{"formula": "IrPSe", "sg": "#14", "xc": "ML-r2SCAN", "average phonon frequency ⟨ω⟩ [1/cm]": 248}
{"formula": "AuRuTi", "sg": "#156", "xc": "ML-r2SCAN", "colour parameter L*": 81.2}
{"formula": "Y2Sc12Cu5Ge4Ir11", "sg": "#47", "xc": "ML-r2SCAN", "minimum unscreened ħω_p over polarizations [eV]": 1.59}
{"formula": "Ni2SnSb", "sg": "P-6m2", "xc": "ML-r2SCAN", "Im ε_inter at ħω = 1.25 eV": 21.6}
{"formula": "Au3Nb18Zr3MgHf3", "sg": "#6", "xc": "ML-r2SCAN", "cell volume per atom [Å3/atom]": 18.8}
{"formula": "AgPdZn", "sg": "#8", "xc": "ML-r2SCAN", "Im ε_inter at ħω = 5 eV": 5.02}
{"formula": "Ir8ZnTi2Hf2Y3", "sg": "#6", "xc": "ML-r2SCAN", "cohesive energy of the solid [eV/atom]": 6.71}
{"formula": "Rh4NiCu", "sg": "#38", "xc": "ML-r2SCAN", "vibrational Helmholtz free energy at 298 K [meV/atom]": -15}
{"formula": "Ni2AuZn", "sg": "P4/mmm", "xc": "ML-r2SCAN", "Im ε_inter at ħω = 5 eV": 6.66}
{"formula": "MgLi2B3", "sg": "#194", "xc": "ML-r2SCAN", "Im ε_inter at ħω = 1.5 eV": 4.96}
{"formula": "In0.875Al0.125As0.8125Sb0.1875/CdS0.25Se0.75 on GaSb(001)", "xc": "ML-HSE06 with spin–orbit coupling", "estimated bandgap of CdS0.25Se0.75 [eV]": 1.46}
{"formula": "CuGeAsS", "sg": "#31", "case": "copper-site vacancy, in the growth that favours it most", "xc": "ML-r2SCAN with HSE06 band edges", "remark": "further charges may be stable", "charge-state +2 formation energy (E_F at the VB maximum) [eV]": 1.65}